# Estimates from a network trained on simulations for materials that may not exist (not simulated directly)

Calculations on an AlB2-type YSi$_2$(11$\bar{2}$0) contact on TiPtGe(110) with ML-r²SCAN+rVV10 with HSE06 band edges (remark: this method failed a lab check) yield a Schottky barrier Φ$_n$ of 0.91 eV.

Calculations on a Ho(10$\bar{1}$1) contact on Cu$_2$ZnSiTe$_4$(001) with ML-r²SCAN+rVV10 with HSE06 band edges (remark: this method failed a lab check; 4f levels left out) yield a Schottky barrier Φ$_n$ of 0.56 eV.

With ML-r²SCAN+rVV10 with HSE06 band edges, we obtain for a CaTi$_2$O$_4$(001) contact on tetragonal ZrO$_2$(101) (remark: this method failed a lab check) a Schottky barrier Φ$_n$ of 0.87 eV.

Calculations on a TiAlN$_2$(001) [rock salt (100)] contact on AlSb(111)B, fit 2 with ML-r²SCAN+rVV10 with HSE06 band edges (remark: this method failed a lab check) yield a Schottky barrier Φ$_n$ of 0.85 eV.

With ML-r²SCAN+rVV10 with HSE06 band edges, we obtain for a NiSi(011) contact on Bi$_2$GeO$_5$(110) (remark: this method failed a lab check) a Schottky barrier Φ$_n$ of 0.40 eV.

With ML-r²SCAN+rVV10 with HSE06 band edges, we obtain for a Pt(111) contact on PbZrO$_3$(001) (remark: this method failed a lab check) a Schottky barrier Φ$_n$ of 1.85 eV.

With ML-r²SCAN+rVV10 with HSE06 band edges, we obtain for a PtTe$_2$(0001) contact on Mg$_2$Sn(111) (remark: this method failed a lab check) a Schottky barrier Φ$_n$ of 0.22 eV.

With ML-r²SCAN+rVV10 with HSE06 band edges, we obtain for a Ti$_3$SiC$_2$(0001) contact on trigonal GeO$_2$(10$\bar{1}$0) (remark: this method failed a lab check) a Schottky barrier Φ$_n$ of 0.38 eV.

Calculations on P213 CoSi(111) on I-42d CuAlTe2(001) with ML-r²SCAN+rVV10 with HSE06 band edges (remark: this method failed a lab check) yield a Schottky barrier Φ$_n$ of 1.73 eV.

With ML-r²SCAN+rVV10 with HSE06 band edges, we obtain for P63/mmc TiSe(10-10) on I-42m Cu2HgSiTe4(001) (remark: this method failed a lab check) a Schottky barrier Φ$_n$ of 0.25 eV.

Calculations on a Cu$_3$Au(100) contact on Ag$_2$BaGeS$_4$(100) with ML-r²SCAN+rVV10 with HSE06 band edges (remark: this method failed a lab check) yield a Schottky barrier Φ$_n$ of 1.07 eV.

With ML-r²SCAN+rVV10 with HSE06 band edges, we obtain for a Ti(10$\bar{1}$0) contact on NdGaO$_3$(001) (remark: this method failed a lab check; 4f levels left out) a Schottky barrier Φ$_n$ of 1.53 eV.